Estimated by a model fitted to DFT

Calculations on Hf on Si's site next to Li on Si's site in alpha-quartz SiO2 in P3221 with ML-HSE06 (remark: shallow levels aren't counted) yield a transition level above valence band (0/-1) of 2.1 eV.
With ML-HSE06, we obtain for a nearest-neighbor pair of a Ti_Al substitution and substitutional O on the As sublattice in zinc-blende AlAs (remark: shallow levels aren't counted) a (+2/+1) level measured from the valence band maximum of 0.36 eV.
Calculations on a complex of substitutional In on the Ga site and the N_i defect at nearest-neighbour separation in β-Ga2O3 with surrogate HSE06 (remark: shallow levels aren't counted) yield a thermodynamic +1/0 level above the valence band of 2.31 eV.
Calculations on Be on the In sublattice and one F atom in an interstitial position side by side in zinc-blende InP with estimated HSE06 (remark: shallow levels aren't counted) yield a -1/-2 level relative to the VBM of 0.99 eV.
Calculations on Sc at a site normally held by Mo adjacent to Zn on the Mo sublattice in molybdenite (MoS2) in P63/mmc with ML-predicted HSE06 (remark: shallow levels aren't counted) yield a -1/-2 charge-state transition energy above the VBM of 0.57 eV.
Calculations on Si occupying one O site and Be at an interstitial site side by side in wurtzite ZnO with surrogate HSE06 (remark: shallow levels aren't counted) yield a transition level above valence band (+4/+2) of 0.22 eV.
With ML-estimated HSE06, we obtain for the 1NN complex of the Pt_Si substitutional defect with Fe at an interstitial site in diamond cubic Si in Fd-3m (remark: shallow levels aren't counted) a ε(0/-1) − E_V of 0.93 eV.
Calculations on a complex of a Lu_Ti substitution and Si at an O site in tetragonal SrTiO3 with estimated HSE06 (remark: shallow levels aren't counted) yield a thermodynamic +3/+1 level above the valence band of 2.38 eV.
With ML-HSE06, we obtain for Ti at a site normally held by B and B substituting for N side by side in h-BN in P63/mmc (remark: shallow levels aren't counted) a transition level above valence band (+1/0) of 1.94 eV.
With ML-estimated HSE06, we obtain for one Zr atom in place of a host Si atom and the La-on-Si substitution side by side in orthorhombic Si2N2O (remark: shallow levels aren't counted) a -1/-2 level, VBM-referenced of 6.13 eV.
Calculations on a complex of La on the Al site and Te in place of one N atom in wurtzite AlN with estimated HSE06 (remark: shallow levels aren't counted) yield a transition level above valence band (+3/+2) of 0.65 eV.
With ML-estimated HSE06, we obtain for Sn on Ce's site next to Sn on Ce's site in ceria (CeO2) in Fm-3m (remark: shallow levels aren't counted) a thermodynamic charge transition level (+1/0) from the valence band of 0.67 eV.
With ML-predicted HSE06, we obtain for the Ca_Hf-Se_O pair in monoclinic HfO2 (remark: shallow levels aren't counted) a 0/-2 level relative to the VBM of 2.5 eV.
Calculations on substitutional Sn on the Al site in the first coordination shell of a single N interstitial in alpha-Al2O3 with ML-HSE06 (remark: shallow levels aren't counted) yield a ε(+3/+2) above the valence band maximum of 0.99 eV.
With estimated HSE06, we obtain for a complex of a H_i interstitial and an extra, interstitial O atom in bulk 2H-WS2 (remark: shallow levels aren't counted) a ε(+1/-1) − E_V of 0.64 eV.
With ML-predicted HSE06, we obtain for one W atom in place of a host Sn atom as a nearest neighbour of the As_Sn substitutional defect in rutile SnO2 (remark: shallow levels aren't counted) a thermodynamic +3/+1 level above the valence band of 1.91 eV.
With ML-estimated HSE06, we obtain for As on Ge's site next to In on Ge's site in quartz-type GeO2 (remark: shallow levels aren't counted) a +1/0 level relative to the VBM of 0.63 eV.
With ML-HSE06, we obtain for a complex of an Au atom occupying a C site and a N_Si substitution in zinc-blende SiC (remark: shallow levels aren't counted) a position of the +1/0 level above the VBM of 0.77 eV.
With estimated HSE06, we obtain for the Si_Zn-V_Zn pair in zinc-blende ZnS (remark: shallow levels aren't counted) a transition level above valence band (0/-2) of 3.21 eV.
With surrogate HSE06, we obtain for substitutional Na on the Ga sublattice next to a N_i interstitial in wurtzite GaN in P63mc (remark: shallow levels aren't counted) a ε(+2/+1) above the valence band maximum of 0.4 eV.
Calculations on a complex of substitutional boron on the silicon sublattice and a carbon atom at an interstitial site in HfSiO4 in I41/amd with ML-estimated HSE06 (remark: shallow levels aren't counted) yield a ε(-3/-5) − E_V of 7.22 eV.
With surrogate HSE06, we obtain for a nearest-neighbor pair of carbon substituting for nitrogen and a boron atom occupying a silicon site in beta-Si3N4 (remark: shallow levels aren't counted) a position of the +1/0 level above the VBM of 0.72 eV.
Calculations on a nearest-neighbor pair of a N atom at an interstitial site and Na on the Zr site in monoclinic ZrO2 in P21/c with ML-estimated HSE06 (remark: shallow levels aren't counted) yield a ε(-4/-5) − E_V of 4.36 eV.
With estimated HSE06, we obtain for As on O's site next to F on O's site in MgO in Fm-3m (remark: shallow levels aren't counted) a +1/0 level relative to the VBM of 2.62 eV.